ML estimates for materials that may not exist (not first-principles results):

With ML-r2SCAN, we obtain for the neutral Ag vacancy (V(Ag)) in AgPNi in Pnma, orthorhombic (Ag-rich) a formation energy E_f of 0.2 eV.

With ML-r2SCAN+rVV10, we obtain for melt-quenched amorphous titanium tellurium silicon oxide (Te/(Ti+Te+Si) = 0.29, Si/(Ti+Te+Si) = 0.16) (remark: a learned potential made the glass) an elastic modulus (E) of 74 GPa.

With ML-r2SCAN, we obtain for a (0001)-oriented Al2ScSrS4F3 surface in P-3, trigonal (from the bulk band edges) a valence band maximum below the vacuum level of 6.1 eV.

Calculations on hexagonal WS2(0001) covered by tetragonal AlGaAs2(001) [zincblende (100)] with ML-r2SCAN+rVV10 (remark: this method failed a lab check) yield a separation work of 0.3 J m-2.

With ML-r2SCAN+rVV10, we obtain for melt-quenched amorphous SiSrKOx (Si:Sr:K = 49:26:25) (remark: a learned potential made the glass) a density ρ of 3.0 g/cm³.

With ML-r2SCAN, we obtain for ZnY2F8 in I-4, tetragonal an electronic contribution to the dielectric constant from r2SCAN of 2.3.

With ML-r2SCAN, we obtain for the Sb–Y antisite pair in Y5Sb3Si in P6_3/mcm, hexagonal (charge: 0) a site-exchange energy for two neighboring atoms of 4.7 eV.

Calculations on Dy vacancy migration in WDy6O12 in R-3, rhombohedral (ion charge: 3, path: the easiest) with ML-HSE06 on a learned potential's paths yield a migration barrier of 2.6 eV.

With ML-HSE06, we obtain for a (110)-oriented CuAu-ordered copper aluminum sulfide surface (from the bulk band edges) a valence band maximum below the vacuum level of 6.1 eV.

Calculations on AuBiSrTe3 in P2_1/m, monoclinic with ML-r2SCAN+rVV10 (remark: without LO-TO splitting) yield a top zone-centre optical mode of 139 cm-1.

With ML-r2SCAN, we obtain for a (010)-oriented Nb3Pd5Ba2 surface in Ibam, orthorhombic a surface energy γ of 0.8 J m-2.

Calculations on a (131)-oriented Co6MnY2Si2Ge3 surface in Amm2, orthorhombic with ML-r2SCAN yield an electron work function of 4.2 eV.

Calculations on AlCdAgS3 in Cm, monoclinic with ML-r2SCAN yield an electronic contribution to the dielectric constant from r2SCAN of 5.4.

With ML-r2SCAN+rVV10, we obtain for NbTaI3Br3Cl2 in P-1, triclinic a formation energy of -1.1 eV per atom.

With ML-r2SCAN, we obtain for the neutral O vacancy (V(O)) in GdLaO2 in R-3m, rhombohedral (O-rich) a formation energy E_f of 6.8 eV.

With ML-HSE06+D3, we obtain for Cd2ZnTe2Se in Cm a formation energy of -0.6 eV per atom.

With ML-r2SCAN+rVV10 with HSE06 band edges, we obtain for hexagonal WC(11-20)/cubic C(110), fit 3 (remark: this method failed a lab check) an n-type Schottky barrier height of 4.2 eV.

Calculations on the neutral vanadium vacancy (Vac(V)) in Ru7Re4VTi5 in P-6m2, hexagonal (V-rich) with ML-r2SCAN yield a formation energy E_f of 2.9 eV.

With ML-r2SCAN, we obtain for Se in dilute solid solution in zirconium in P6_3/mmc, hexagonal an impurity solution energy relative to its pure element of -1.2 eV.

Calculations on a (010)-oriented MoLi4O5 surface in P-1, triclinic with ML-r2SCAN yield a valence band maximum below the vacuum level of 5.9 eV.

With ML-r2SCAN, we obtain for YSrGe3 in Cmcm, orthorhombic a formation energy of -0.7 eV per atom.

Calculations on ZrPd3 on an AlGaN2(0001) substrate with ML-r2SCAN yield an interfacial energy per unit area (γ_int) of 1.6 J m-2.

Calculations on melt-quenched amorphous Ge–As–Se–S (12 at.% Ge, 50 at.% As, 10 at.% Se and 28 at.% S) with an ML model of a learned potential yield a density ρ of 3.8 g/cm³.

Calculations on Br dissolved in Cu at 550 K with ML-r2SCAN yield a Gibbs free energy of grain boundary segregation of -1.1 eV.